1. CaCeAs2 (R-3m, no. 166), temperature: 300: ML-r²SCAN+rVV10 mean κ_lat at 300 K with no phonon–isotope scattering (r2SCAN phonon BTE) 11.5 W/(m K)
2. Mg2SrO3 (P-3m1, no. 164), oxygen vacancy (VO): ML-DFT-HSE06 (remark: further charges may be stable) (1+/0) CTL above the VBM 3.86 eV
3. Sm3Fe3At12WO2 (Pccm, no. 49): ML-r²SCAN+U mh 8.0 m0
4. Ti2AlO (P63/mmc): ML-DFT-r2SCAN orientation-averaged linear expansion coefficient α(300 K) 8.6 10⁻⁶/K
5. Zr3Cu4Si2 on InAlP2(001): ML-DFT-r2SCAN interfacial energy per unit area (γ_int) -0.03 J/m2
6. CoIr2Al4 (R-3m, no. 166): ML-DFT-r2SCAN predicted band gap 0.00 eV
7. SrB4S7 (Pmn2_1, no. 31), (010) facet, from the bulk band edges: ML-DFT-HSE06 ionisation energy 6.08 eV
8. AlGeAsO6 (Pmn2_1, no. 31): ML-DFT-r2SCAN predicted band gap 2.54 eV
9. Ru (P6_3/mmc, no. 194), dilute Sn dopant: ML-DFT-r2SCAN impurity solution energy relative to its pure element 0.83 eV
10. MgCo3Ga2 (P4/mmm, no. 123): ML-DFT-r2SCAN predicted band gap 0.00 eV
11. Ba2BiInSe5 (Cmc21), Bi on Ba's site: ML-DFT-HSE06 (remark: further charges may be stable) (1+/0) CTL above the VBM 1.75 eV
12. Y2Mg3P4 (P21/c), interstitial P: ML-r²SCAN+rVV10 with HSE06 band edges (remark: further charges may be stable) (0/1-) CTL above the VBM 0.70 eV
13. GaNbO4 (P2/c), O migration by the vacancy mechanism, charge: -2, path: the easiest: ML-r²SCAN on a learned potential's paths barrier height for migration 1.19 eV
14. Ca3GaPb2 (C2/m, no. 12): ML-DFT-r2SCAN (remark: without LO-TO splitting) maximum zone-center phonon frequency (no LO-TO splitting) 204 cm⁻¹
15. interface of KTa0.5Sb0.5O3 with KTaO3, (001) orientation, at the in-plane lattice constant of K0.5Na0.5Ta0.25Nb0.75O3: an ML model of a dielectric-dependent hybrid+SOC (remark: this method failed a lab check) valence band offset ΔEv (positive if lower in KTaO3) -0.35 eV
16. HfZr2ZnO (P42_12, no. 90): ML-DFT-r2SCAN intrinsic resistivity at 300 K 74 μΩ-cm